LiMn2Ge (space group Pmmn, No. 59) by ML-r²SCAN => K_0 62 GPa
CuAu (space group P4/mmm, No. 123), (100) slab by ML-r²SCAN => work function Φ 4.72 eV
a-Zr30.5Sr11.3O30.3N28 by ML-r²SCAN (remark: a learned potential made the glass) => ε(0) 22.6
I4/mmm La2O2Te(101) on Pnma GeS(100) by ML-r2SCAN+rVV10 with HSE06 band edges => valence band discontinuity ΔE_v (positive if higher in La2O2Te) 0.68 eV
CuPd2S4 (space group Fd-3m, No. 227), (100) slab by ML-r²SCAN => work function Φ 5.52 eV
HfNbCAs (space group P63mc, No. 186) by ML-r²SCAN => E_form -0.96 eV/atom
HfTa2N2 (space group P63/mmc, No. 194) by ML-r²SCAN => K_0 283 GPa
Hf2ZnCuSi2 (space group Pm, No. 6) by ML-r2SCAN+rVV10 => elastic shear modulus 88 GPa
amorphous Si44Ca32Zr24 oxide by ML-r²SCAN (remark: a learned potential made the glass) => ε(0) 10.5
Ba2P2O7 (space group P-1, No. 2), (010) slab, from the bulk band edges by ML-r²SCAN => VBM depth below vacuum 6.96 eV
C20H26N4O6S2 (space group P-1, No. 2) by ML-HSE06 => predicted band gap E_g 3.62 eV
GdNi3 (100) (Pm-3m) with a ZrN (100) overlayer by ML-r2SCAN+rVV10 (remark: this method failed a lab check) => interfacial work of separation 3.00 J/m2